Formula	Symmetry	Theory	Interband ε2 (0.5 eV)
ThCo₃C	#221	ML-r2SCAN meta-GGA	23.6
TiAuIrPt	#186	ML-r2SCAN meta-GGA	50